Machine-learning estimates for possibly hypothetical materials (not simulated directly)

| Compound | Space group | Functional | Stiffness coefficient c13 [GPa] |
|---|---|---|---|
| monoclinic La8PtAg2 | C2/m, #12 | ML-DFT (r2SCAN) | 27 |
| trigonal TiPt3Zn2 | P-3m1, #164 | ML-DFT (r2SCAN) | 116 |